The following values are all machine-learning estimates of the named functional's results, rather than calculations or measurements. Some random noise has been added.

Based on ML-predicted r2SCAN, the relaxed work of separation for an interface holding F at a dose of 9.3e14 cm^-2 between Rh(001) and ZrSiO4(101) (zircon structure) (remark: not checked against measurements) is estimated at 0.4 J/m².
For a system consisting of a single Ru interstitial bound to the dopant-decorated vacancy In3V in Ge, the ML-predicted HSE06 sequential binding energy (energy with which the preformed neutral cluster holds one further neutral interstitial) is 1.8 eV.
ML-predicted r2SCAN puts the bulk-to-interface segregation energy for a substitutional Se atom at the interface of Ge(001) with an overlayer of Au (fcc) (remark: an idealized interface) at -1.7 eV.
If you need the complex binding energy (sum of the two neutral formation energies minus that of the neutral pair) for Si substituting for O in the first coordination shell of Sb at a site normally held by O in In2O3 (Ia-3), ML-predicted HSE06 gives -0.45 eV.
With exchange and correlation described by ML-predicted r2SCAN, the interfacial segregation energy for C at an interstitial site placed at the TiSi2-on-SiGe(110) interface (remark: an idealized interface) is about -2.91 eV.
Checked the ML-predicted r2SCAN solute segregation energy (energy with the dopant at its preferred interface site less that with it in the semiconductor) for an interface between amorphous TaYO4 and Si(001) containing the Ni_i defect (remark: an idealized interface; a learned potential made the glass) and got 0.1 eV.
Question: For an interstitial S atom at the interface that Si(001) forms with Os (remark: an idealized interface), what is the interfacial dopant segregation energy in ML-predicted r2SCAN? Answer: about -2.0 eV.
The ML-predicted HSE06 value of the pairwise binding energy for the nearest-neighbour pair of interstitial Fe and Cl on the O sublattice in ZrSiO4 (I41/amd) (remark: all defects neutral) is about -0.89 eV.
According to ML-predicted HSE06, the pair stabilization energy (energy saved by combining two neutral defects into a neutral complex) for a complex of Ag on the Mg sublattice and one Cr atom in place of a host Mg atom at nearest-neighbour separation in MgO equals 5.0 eV.
